According to ML-r2SCAN meta-GGA, Au13La6Pd2Si4Zn5 [Imm2, orthorhombic] has a cohesive energy per atom of 4.1 eV/atom.
At the ML-r2SCAN meta-GGA level, BiO6TeV [P21212, orthorhombic] shows a hole density-of-states effective mass of 3.8 mₑ.